Predictions of a model fitted to DFT for known or invented materials (not simulated directly).

Formula, Functional, Remark, Work per unit area to separate the interface into two free surfaces [J/m2]
ZnTe(111)A/GdTaO4(010) stack, ML-r2SCAN+rVV10, this method failed a lab check, 0.47